Machine-learning estimates, not calculations

ML-estimated DFT-r2SCAN predicts that Co migration by the interstitial mechanism in SiC (F-43m) (3C, charge +3) has a migration barrier of 3.44 eV.